Estimated by a model fitted to DFT

zinc-blende SiGe, B_Ge-Sb_Ge pair, an ordered alloy; surrogate HSE06; energy released by the reaction B_Ge(-1) + Sb_Ge(+1) → B_Ge–Sb_Ge(0): 0.32 eV
4H-SiC in P63mc, single B atom replacing C next to I at a site normally held by C; surrogate HSE06; binding energy (positive if they attract) (B_C(-1) + I_C(+3) → B_C–I_C(+2)): 1.45 eV
α-Al2O3, C interstitial directly beside O at a site normally held by Al; surrogate HSE06; binding energy (positive if they attract) (Fermi level at the conduction band's bottom): 0.27 eV
diamond cubic Si, interstitial Ni next to interstitial Si; ML-estimated HSE06; binding energy of the complex formed via Ni_i(0) + Si_i(-1) → Ni_i–Si_i(-1): 0.84 eV
α-quartz SiO2, interstitial Cu adjacent to a single As atom replacing Si; ML-predicted HSE06; charge-conserving binding energy for As_Si(0) + Cu_i(+1) → As_Si–Cu_i(+1): 0.97 eV
wurtzite GaN, Fe_Ga-Y_Ga pair; estimated HSE06; energy lowering upon pairing, Fe_Ga(0) + Y_Ga(0) + h⁺ → Fe_Ga–Y_Ga(+1): 0.13 eV
HfZrO4 in Pc, nearest-neighbor pair of interstitial Zr and a Zn_Hf substitution, an ordered alloy; ML-HSE06; neutral-state association energy: 8.56 eV
polar orthorhombic HfO2 in Pca21, C_i-H_i pair; ML-HSE06; binding energy (positive if they attract) (C_i(+2) + H_i(+1) → C_i–H_i(+3)): 0.27 eV
bixbyite In2O3, Hf occupying one In site as a nearest neighbour of B on the In sublattice; ML-estimated HSE06; pair binding energy at total charge +2: -0.04 eV
bulk 2H-WS2, substitutional Nb on the W sublattice beside Nb on the W site; ML-HSE06; binding energy (positive if they attract) (Nb_W(-1) + Nb_W(-1) → Nb_W–Nb_W(-2)): -0.63 eV
zinc-blende GaP, boron in place of one gallium atom next to fluorine substituting for phosphorus; estimated HSE06; binding energy (attraction positive) for B_Ga(0) + F_P(+1) → B_Ga–F_P(+1): 0.56 eV
m-ZrO2, Cl interstitial paired with a Ni_i interstitial; ML-estimated HSE06; complex binding energy, Cl_i(+1) + Ni_i(+3) → Cl_i–Ni_i(+4): -0.2 eV